Surrogate-model predictions

According to surrogate r²SCAN+rVV10, a film of Zr$_3$Al$_3$C$_5$(0001) on Ti$_5$Se$_4$(110) has a separation work of 1.19 J/m2.
According to surrogate r²SCAN+rVV10, a film of Ti$_2$N(110) on Ta(110) has a separation work of 3.95 J/m2.
According to surrogate r²SCAN+rVV10, a film of YB$_4$(001) on LiTl(100) has a separation work of 3.33 J/m2.
According to surrogate r²SCAN+rVV10, a film of LaCuOSe(100) on Dy$_2$O$_2$Te(103) has a separation work of 0.96 J/m2.
According to surrogate r²SCAN+rVV10, P42/mnm CrO2(100) on Fm-3m KBr(100) (remark: this method failed a lab check: work of separation) has a separation work of 0.45 J/m2.
According to surrogate r²SCAN+rVV10, a film of V$_2$C(110) on Li(100) has a separation work of 2.08 J/m2.
At the surrogate r²SCAN+rVV10 level, Cu(001)/TiAl-terminated Ti$_3$AlC(111) (remark: this method has passed no lab check, and failed one on pairs that react) shows an ideal work of separation (W$_{sep}$) of 3.79 J/m2.
At the surrogate r²SCAN+rVV10 level, a film of Ti$_3$AlN(100) on CaAgAs(10-10) (remark: this method failed a lab check: work of separation) shows a separation work of 2.35 J/m2.
According to surrogate r²SCAN+rVV10, a film of Ti$_2$GaN(0001) on LaOF(101) (remark: this method failed a lab check: work of separation) has a separation work of 1.37 J/m2.
At the surrogate r²SCAN+rVV10 level, a film of rhombohedral GeTe(11-20) on SiC(100) (F-43m) shows a separation work of 3 J/m2.
At the surrogate r²SCAN+rVV10 level, a film of HoHg(111) on Li(110) shows a separation work of 1.59 J/m2.
According to surrogate r²SCAN+rVV10, a film of Bi(0001) on KMnF$_3$(111) (remark: this method failed a lab check: work of separation) has a separation work of 0.39 J/m2.